# Estimates from a network trained on simulations for real and hypothetical materials (not simulated directly)

PtAlNbO6 (P-421m), neutral Al vacancy, Al-rich by ML-DFT-r2SCAN → formation energy 10.8 eV
I2PdIn (F-43m), neutral Pd vacancy, Pd-rich by ML-DFT-r2SCAN → formation energy 0.1 eV
Sc4Ti4TeO16 (P-1), neutral V(O) center, in the oxygen-rich limit by ML-DFT-r2SCAN → formation energy 3.5 eV
ScMoZr2N2 (P6_3/mmc), neutral V(N) center, in the nitrogen-rich limit by ML-DFT-r2SCAN → formation energy 4.1 eV